Machine-learning estimates, not calculations

[ML-estimated r²SCAN+rVV10] R-3 Mo3Te4(01-12) on Fm-3m Cu(110): work of separation = 1.3 J m⁻²
[ML-estimated r²SCAN+rVV10] MgF₂(100) covered by Ho(0001) (remark: this method failed a lab check: work of separation): work of separation = 0.9 J m⁻²
[ML-estimated r²SCAN+rVV10] Ca₂Nb₂O₇(110) covered by LiBr(110): work of separation = 0.6 J m⁻²
[ML-estimated r²SCAN+rVV10] Fm-3m LaTe(100) on Pm-3m Po(100): work of separation = 1.5 J m⁻²
[ML-estimated r²SCAN+rVV10] Lu(0001) covered by WC(112̄0): work of separation = 4.1 J m⁻²
[ML-estimated r²SCAN+rVV10] Fm-3m TaN(100) on I-42d CuBSe2(110) (remark: this method failed a lab check: work of separation): work of separation = 1.1 J m⁻²
[ML-estimated r²SCAN+rVV10] InTe(111) covered by VTc(111): work of separation = 3.2 J m⁻²
[ML-estimated r²SCAN+rVV10] Nb-terminated NbB₂(0001) with a Re(0001) overlayer (remark: this method has passed no lab check, and failed one on pairs that react): work of separation = 5.6 J m⁻²